These calculated values have been blurred a little, so none is exact.

What does approximate r2SCAN+rVV10 with HSE06 band edges give for the VBO (bottom layer − the top layer) of MoSeS on Bi2Se3 (remark: this method failed a lab check: barrier for holes)? about 0.02 eV.
According to approximate HSE06, the metastable E_CBM - E(2−/3−) for the (Nb_Zr–v_Zr) defect complex in monoclinic zirconium(IV) oxide equals about 3.5 eV.
This section concerns Na as an interstitial at the interface of Si0.5Ge0.5 on Si(001) (1.69×10¹⁴ per cm²) (remark: the alloy is an ordered stand-in), whose interfacial segregation energy relative to bulk Si0.5Ge0.5 in approximate HSE06 is 0.03 eV.
Approximate HSE06 with spin–orbit coupling VBO (first layer − the second layer) for InAs/In0.4375Ga0.5625As0.25Sb0.75 on GaSb(001): about -0.36 eV.
